According to ML-DFT (r2SCAN), a (301)-oriented surface of ZrNb2Ga4 [I4/mmm] has a vacuum work function of 4.09 eV.

At the ML-rev-vdW-DF2 level, a (110)-oriented surface of CoGeS3 [I41/amd] shows a vacuum work function of 5.47 eV.

According to ML-DFT (r2SCAN), the (105) surface of Co2NbC3 [Immm] has a vacuum work function of 4.41 eV.

According to ML-DFT (r2SCAN), a (001)-oriented surface of Ti2V2Ga [C2/m] has a vacuum work function of 4.04 eV.